Estimated by a model fitted to DFT

| compound | functional | remark | W_sep [J/m2] |
|---|---|---|---|
| bct In(101) with a cubic Ir(100) overlayer | estimated r²SCAN+rVV10 | - | 3.92 |
| TiO₂(100) (P4₂/mnm) with a tetragonal TaRu(101) overlayer | estimated r²SCAN+rVV10 | this method failed a lab check: work of separation | 2.75 |
| B2 NdCd(111) with a cubic Laves phase MgCu₂(111) overlayer | estimated r²SCAN+rVV10 | - | 2.35 |
| NaCl-type GdSb(100) with a tetragonal CuAl₂(101) overlayer | estimated r²SCAN+rVV10 | - | 1.54 |
| orthorhombic FeAl₃Si₂(001) with a cubic ZrIr₃(100) overlayer | estimated r²SCAN+rVV10 | - | 5.5 |
| CuZn(110) on In2O3(110) (bixbyite structure) | estimated r²SCAN+rVV10 | this method failed a lab check: a work of adhesion's change between two substrates | 1.57 |
| monoclinic SrNb₂O₆(010) with a cubic LiBr(110) overlayer | estimated r²SCAN+rVV10 | - | 0.78 |
| face-centered cubic Au(110) with a monoclinic Pt₅Se₄(001) overlayer | estimated r²SCAN+rVV10 | - | 1.44 |
| Hf(0001) on TaN-ended Ta2N(11−21) (ε-Fe2N structure) | estimated r²SCAN+rVV10 | this method has passed no lab check, and failed one on pairs that react | 4.55 |
| rhombohedral Sb₂TeSe₂(0001) with a tetragonal NbAs(101) overlayer | estimated r²SCAN+rVV10 | this method failed a lab check: work of separation | 0.99 |
| pyrite-type PdSb₂(111) with a cubic TbHg(111) overlayer | estimated r²SCAN+rVV10 | - | 2.85 |
| NiAl(110)/NaF(110) (rock salt structure) | estimated r²SCAN+rVV10 | this method failed a lab check: a work of adhesion's change between two substrates | 0.7 |
| trigonal Li₂ZrF₆(101̄1) with a γ-Ni(111) overlayer | estimated r²SCAN+rVV10 | this method failed a lab check: work of separation | 0.37 |
| hexagonal NbN(101̄0) with a monoclinic Co₂Al₉(001) overlayer | estimated r²SCAN+rVV10 | - | 2.56 |
| I4/mmm La2O2Te(103) on I4/m Ga2Te5(121) | estimated r²SCAN+rVV10 | - | 0.71 |
| hexagonal WC(101̄1) with a hexagonal Ti₂GaC(0001) overlayer | estimated r²SCAN+rVV10 | - | 5 |